crystal  symmetry  system  theory  remark  result
Na2SrSnSe4  Pnma, No. 62  -  ML-r2SCAN  -  isotropic average of the lattice thermal conductivity tensor at 300 K without isotopic disorder (phonon Boltzmann equation, r2SCAN meta-GGA) 0.62 W m⁻¹ K⁻¹
SrFeO2Br  C2/m  -  ML-r2SCAN+U  without LO-TO splitting  highest optical phonon frequency at Γ 667 cm-1
ScCuPb  P63mc  -  ML-PBEsol  -  modulus of rigidity 52 GPa
CsCeCuS3(100) surface  Cmcm, No. 63  -  ML-r2SCAN+rVV10  -  surface energy γ 0.54 J m-2
AgCuZnSiTe4  I-4, No. 82  Th incorporated on the Zn sublattice, in the growth that favours it most  ML-r2SCAN+rVV10 with HSE06 band edges  further charges may be stable  defect formation energy E^f for a mid-gap Fermi level 2.72 eV
YWB3(001) surface  P2_1/m, No. 11  -  ML-r2SCAN  -  ΔE_O* (r2SCAN) -2.67 eV
scandium tellurate  P321, No. 150  -  ML-r2SCAN+rVV10  -  me* 0.95 m_e
CaNi7Ir56  Fm-3m  (111) surface  ML-RPBE  -  RPBE-calculated hydrogen adsorption energy ΔE_H* -0.51 eV
Sr3Gd3V2W2O20  Cc  -  ML-HSE06  -  electronic part of the relative permittivity (εel) 3.98
Ag12HgSe6  R-3, No. 148  -  ML-r2SCAN+rVV10  -  modulus of rigidity 11.9 GPa
Ta2AlC on InGaAs2(001)  -  -  ML-r2SCAN with HSE06 band edges  this method failed a lab check  Schottky barrier Φn -0.23 eV
MnGaBr3  R-3  (10-17) surface  ML-r2SCAN+U+rVV10  -  surface energy γ 0.18 J m-2
Sr3LaScN4  P-1, No. 2  -  ML-r2SCAN+rVV10  -  predicted bandgap energy 1.23 eV
K4CaNi3F12  I-4, No. 82  -  ML-r2SCAN+U and HSE06  -  static dielectric constant 7.1
MgZnSe2  Pna2_1, No. 33  Ga incorporated on the Mg sublattice  ML-HSE06  further charges may be stable  ε(+1/0) − Ev 2.77 eV
ZrTeO4  C2/c, No. 15  -  ML-r2SCAN+rVV10  -  predicted bandgap energy 2.86 eV